Q: What does ML-r2SCAN+rVV10 give for the (10-1) surface of CrCdGa2AgTe6 (space group P1)?
A: The ionisation energy is 5.2 eV.

Task: estimate the ML-r2SCAN+rVV10 result for the (100) surface of KTl<sub>4</sub>In<sub>5</sub>Se<sub>10</sub> (space group I4/mcm).
Answer: ionisation energy 5.9 eV

Task: estimate the ML-r²SCAN result for the (0001) surface of LiYTe2 (space group R-3m).
Answer: ionisation energy 4.3 eV

Q: What does ML-r²SCAN give for the (02-21) surface of Cu<sub>2</sub>SiS<sub>3</sub> (space group P3<sub>1</sub>)?
A: The ionisation energy is 5.3 eV.

Task: estimate the ML-r2SCAN+rVV10 result for the (210) surface of LiGaC (space group Pnma).
Answer: ionisation energy 3.6 eV

Q: What does ML-r²SCAN give for the (201) surface of TlIn<sub>3</sub>S<sub>5</sub> (space group C2/m)?
A: The ionisation energy is 5.9 eV.

Task: estimate the ML-r²SCAN result for the (021) surface of Hf<sub>2</sub>Ta<sub>2</sub>O<sub>9</sub> (space group C2/c).
Answer: ionisation energy 7.5 eV

Task: estimate the ML-r2SCAN+rVV10 result for the (102) surface of Rb<sub>2</sub>MnCl<sub>4</sub> (space group Pnma).
Answer: ionisation energy 5.5 eV

Q: What does ML-r2SCAN+rVV10 give for the (11-20) surface of CdIn<sub>4</sub>Sb<sub>4</sub>Se (space group R3m)?
A: The ionisation energy is 4.9 eV.

Task: estimate the ML-r²SCAN result for the (110) surface of AgYHfS<sub>4</sub> (space group P4<sub>1</sub>22).
Answer: ionisation energy 5.8 eV

Q: What does ML-r2SCAN+rVV10 give for the (01-1) surface of C30H38N6O2 (space group P-1)?
A: The ionisation energy is 5.0 eV.

Q: What does ML-r2SCAN+rVV10 give for the (201) surface of BiOF (space group P213)?
A: The ionisation energy is 6.1 eV.

Q: What does ML-r2SCAN+rVV10 give for the (10-10) surface of Cs<sub>3</sub>OBr (space group P6<sub>3</sub>/mmc)?
A: The ionisation energy is 2.6 eV.

Task: estimate the ML-r²SCAN result for the (1 0 -1) monoclinic PbN2Br2 surface (space group C2/m, no. 12).
Answer: ionisation energy 6.7 eV

Task: estimate the ML-r²SCAN result for the (0001) surface of K<sub>6</sub>Li<sub>2</sub>Sc<sub>2</sub>P<sub>4</sub>O<sub>17</sub> (space group P-3).
Answer: ionisation energy 5.1 eV

Task: estimate the ML-r²SCAN result for the (111) surface of RaCr2O6 (space group Cmcm).
Answer: ionisation energy 5.5 eV

Task: estimate the ML-r2SCAN+rVV10 result for the (110) surface of BaAcGaS<sub>4</sub> (space group P2<sub>1</sub>/m).
Answer: ionisation energy 5.7 eV

Q: What does ML-r²SCAN give for the (411) surface of SrC2 (space group I4/mmm)?
A: The ionisation energy is 4.8 eV.

Q: What does ML-r2SCAN+rVV10 give for the (10-11) surface of Mg<sub>5</sub>In<sub>2</sub>S<sub>8</sub> (space group P-3m1)?
A: The ionisation energy is 5.6 eV.

Q: What does ML-r2SCAN+rVV10 give for the (0001) surface of Ca<sub>5</sub>As<sub>3</sub>H (space group P6<sub>3</sub>/mcm)?
A: The ionisation energy is 2.7 eV.

Q: What does ML-r²SCAN give for the (10-1) surface of C<sub>36</sub>H<sub>42</sub>O<sub>2</sub> (space group P-1)?
A: The ionisation energy is 4.6 eV.

Task: estimate the ML-r²SCAN result for the (10-11) surface of SeTi<sub>2</sub>O<sub>6</sub> (space group P-31m).
Answer: ionisation energy 6.9 eV

Q: What does ML-r2SCAN+rVV10 give for the (100) surface of C<sub>5</sub>H<sub>3</sub>BrO<sub>2</sub> (space group Pna2<sub>1</sub>)?
A: The ionisation energy is 6.0 eV.

Q: What does ML-r²SCAN give for the (100) surface of Ca<sub>6</sub>PtO<sub>8</sub> (space group Fm-3m)?
A: The ionisation energy is 3.9 eV.

Task: estimate the ML-r²SCAN result for the (10-1) surface of CaDy16HfSe7S20 (space group Cm) (remark: 4f levels left out).
Answer: ionisation energy 5.6 eV

Task: estimate the ML-r²SCAN result for the (100) surface of Hg<sub>3</sub>CdGa<sub>2</sub>Se<sub>2</sub>Cl<sub>6</sub> (space group P-1).
Answer: ionisation energy 6.7 eV

Task: estimate the ML-r2SCAN+rVV10 result for the (010) surface of BiCu<sub>3</sub>O<sub>4</sub> (space group P2<sub>1</sub>/c).
Answer: ionisation energy 4.9 eV

Q: What does ML-r2SCAN+rVV10 give for the (011) surface of GaB<sub>3</sub>O<sub>6</sub> (space group Cccm)?
A: The ionisation energy is 8.0 eV.

Q: What does ML-r²SCAN give for the (012) surface of Na<sub>15</sub>AcHIr<sub>3</sub>O<sub>13</sub> (space group Pc)?
A: The ionisation energy is 2.2 eV.

Q: What does ML-r²SCAN give for the (111) surface of Cd<sub>3</sub>P<sub>2</sub> (space group Ia-3)?
A: The ionisation energy is 4.6 eV.

Task: estimate the ML-r²SCAN result for the (001) surface of NaTaWN<sub>4</sub> (space group Pna2<sub>1</sub>).
Answer: ionisation energy 5.4 eV

Task: estimate the ML-r²SCAN result for the (11-20) surface of YHf<sub>3</sub>O<sub>3</sub>N<sub>3</sub> (space group R-3).
Answer: ionisation energy 4.7 eV